# Properties predicted by machine learning for real and hypothetical materials (not simulated directly)

At the ML-r2SCAN level, orthorhombic La3YAl3In4Cu2 in #65 shows a reflectance (650 nm) of 57.7 %.